At the ML-r2SCAN meta-GGA level, the (010) facet of Cr3Ba6As [Amm2] shows a workfunction of 2.35 eV.